{"formula": "amorphous SiO2/HfO2 with an oxide layer of 50% Nd and 50% Sc", "xc": "ML-r²SCAN", "remark": "a learned potential made the glass; this method failed a lab check; the HfO2 is largely crystalline", "threshold shift [V]": -0.381}
{"formula": "amorphous SiO2/HfO2 with an oxide layer of 75% Lu and 25% Ce", "xc": "ML-r²SCAN", "remark": "a learned potential made the glass; this method failed a lab check; the HfO2 is largely crystalline", "threshold shift [V]": -0.321}
{"formula": "a-SiO2/a-HfO2 interface with Ba–Gd oxide interlayer (cation ratio 50:50)", "xc": "ML-r²SCAN", "remark": "a learned potential made the glass; this method failed a lab check; the HfO2 is largely crystalline", "threshold shift [V]": -0.970}
{"formula": "a-SiO2/a-HfO2 interface with Ca–Dy oxide interlayer (cation ratio 75:25)", "xc": "ML-r²SCAN", "remark": "a learned potential made the glass; this method failed a lab check; the HfO2 is largely crystalline", "threshold shift [V]": -0.770}
{"formula": "a-SiO2/a-HfO2 interface with Sc–Y oxide interlayer (cation ratio 75:25)", "xc": "ML-r²SCAN", "remark": "a learned potential made the glass; this method failed a lab check; the HfO2 is largely crystalline", "threshold shift [V]": -0.188}
{"formula": "amorphous SiO2/HfO2 with an oxide layer of 50% P and 50% Sr", "xc": "ML-r²SCAN", "remark": "a learned potential made the glass; this method failed a lab check; the HfO2 is largely crystalline", "threshold shift [V]": -0.692}
{"formula": "a-SiO2/a-HfO2 interface with Mo–Tm oxide interlayer (cation ratio 50:50)", "xc": "ML-r²SCAN", "remark": "a learned potential made the glass; this method failed a lab check; the HfO2 is largely crystalline", "threshold shift [V]": -0.130}
{"formula": "amorphous SiO2/HfO2 with an oxide layer of 75% Pb and 25% Mg", "xc": "ML-r²SCAN", "remark": "a learned potential made the glass; this method failed a lab check; the HfO2 is largely crystalline", "threshold shift [V]": -0.817}
{"formula": "amorphous SiO2/HfO2 with an oxide layer of 75% C and 25% B", "xc": "ML-r²SCAN", "remark": "a learned potential made the glass; this method failed a lab check; the HfO2 is largely crystalline", "threshold shift [V]": -0.520}
{"formula": "amorphous SiO2/HfO2 with an oxide layer of 50% Nd and 50% Y", "xc": "ML-r²SCAN", "remark": "a learned potential made the glass; this method failed a lab check; the HfO2 is largely crystalline", "threshold shift [V]": -0.505}
{"formula": "a-SiO2/a-HfO2 interface with Na–W oxide interlayer (cation ratio 50:50)", "xc": "ML-r²SCAN", "remark": "a learned potential made the glass; this method failed a lab check; the HfO2 is largely crystalline", "threshold shift [V]": -1.008}
{"formula": "a-SiO2/a-HfO2 interface with C–Nd oxide interlayer (cation ratio 50:50)", "xc": "ML-r²SCAN", "remark": "a learned potential made the glass; this method failed a lab check; the HfO2 is largely crystalline", "threshold shift [V]": -0.540}